The following values are all machine-learning estimates of the named functional's results, rather than calculations or measurements. Some random noise has been added.

The defect binding energy (pair and separate parts all uncharged, positive means bound) obtained with surrogate HSE06 for the Cr_N substitutional defect with Cr occupying one N site as its nearest neighbour in orthorhombic Si2N2O is 1.85 eV.
Q: What is the surrogate HSE06 binding energy (drop in energy from two distant neutral defects to one neutral pair) for cubic BN with C on the N sublattice sitting right next to the Sr_B substitutional defect? A: 0.43 eV.
Note on interstitial Zn and an extra N atom between lattice sites side by side in Hf0.5Zr0.5O2 in hafnia's polar orthorhombic form, with Hf and Zr in alternate (001) planes: neutral-state binding energy with surrogate HSE06 is 3.99 eV.
We consider the first-neighbour pair formed by one Hf atom in an interstitial position and Na substituting for Hf in monoclinic HfO2, for which the surrogate HSE06 binding energy (neutral pair relative to its separate neutral parts, positive if bound) is 9.81 eV.
Going by surrogate HSE06, the association energy (energy released on pairing, with all species neutral) for bulk 2H-MoS2 with the Hf-on-Mo substitution sitting right next to Re substituting for Mo should be about 0.7 eV.
The surrogate HSE06 defect binding energy (pair and separate parts all uncharged, positive means bound) for substitutional Te on the O site in the first coordination shell of an interstitial Pt atom in rutile GeO2 is 1.03 eV.
